Machine-learning estimates, not calculations

[ML-r2SCAN+rVV10] YPd3(111) [Pm-3m]/CaNb2O4(010) [Pbcm] (remark: this method failed a lab check: work of separation): work of separation = 1.5 J/m²
[ML-r2SCAN+rVV10] Sn(110) [I4_1/amd]/CrB(010) [Cmcm]: work of separation = 3.1 J/m²
[ML-r2SCAN+rVV10] Ta2C(10-10) [P-3m1]/B6P(0001) [R-3m] (remark: this method failed a lab check: work of separation): work of separation = 5.7 J/m²
[ML-r2SCAN+rVV10] Ti5Si3(10-10) [P6_3/mcm]/RbErO2(10-14) [R-3m] (remark: this method failed a lab check: work of separation): work of separation = 1.7 J/m²